formula & method & remark & interfacial cleavage energy [J m⁻²] \\
\hline
Ag(001)–Sn-terminated Ti2SnC(0001) interface & ML-r2SCAN+rVV10 & this method failed a lab check & 1.91 \\